Properties predicted by machine learning for real and hypothetical materials (not first-principles results):

[ML-r2SCAN+U] tetragonal Mg2ZnMn3Sn2O12 in P4_2/n: energy of the lowest non-ferromagnetic order relative to the ferromagnetic state = 1 meV per magnetic atom